ML estimates for possibly hypothetical materials

formula, space group, case, functional, remark, result
orthorhombic Al2C2O8, No. 55, -, ML-DFT-r2SCAN, -, average phonon wavenumber 605 cm-1
trigonal OsNaKCl6, No. 149, -, ML-r2SCAN+rVV10, -, separation of the two highest valence bands in the VBM spin channel 0.606 eV
La2Au7, R-3m, -, ML-DFT-r2SCAN, -, average speed of sound 1.38 km s⁻¹
X1-La2SiO5, -, point defect Mg_La, ML-r2SCAN with HSE06 band edges, further charges may be stable, trap depth E_c − E_t (1−/0) 4.91 eV
orthorhombic Bi2AgSbS5, No. 36, -, ML-r2SCAN+rVV10, -, transverse acoustic velocity 1.55 km s⁻¹
hexagonal OsMn6Ge6, No. 191, -, ML-DFT-r2SCAN, -, current spin polarization 27 %
hexagonal Zn3Ag2PtHf3, No. 189, -, ML-DFT-r2SCAN, -, R at λ = 550 nm 56.6 %
rhombohedral RbSmSe2(10-14)/triclinic Ca2V2O7(101) junction, -, -, ML-r2SCAN+rVV10, -, interfacial dipole shift 0.22 eV
rhombohedral Ag2GaTi5, No. 166, -, ML-DFT-r2SCAN, -, frequency of the highest phonon mode 293 cm-1
orthorhombic TiCrV3, No. 63, -, ML-DFT-r2SCAN, -, transverse acoustic velocity 2.96 km s⁻¹
rhombohedral ordered PdIn0.75Al0.25, No. 146, -, ML-DFT-r2SCAN, -, ε_2^inter(5 eV) 6.14
rhombohedral PbNaF3, No. 161, -, ML-DFT-HSE06, -, double refraction 0.019